| Crystal | Symmetry | Method | Remark | Result |
|---|---|---|---|---|
| amorphous Lu$_{0.92}$Zr$_{0.08}$O$_{1.54}$ | - | ML-r2SCAN with HSE06's shift | a learned potential made the glass; this method failed a lab check | estimated Tauc gap 5.1 eV |
| PdMnO2 | Pca21 | ML-r2SCAN+U | - | shear modulus of elasticity 41 GPa |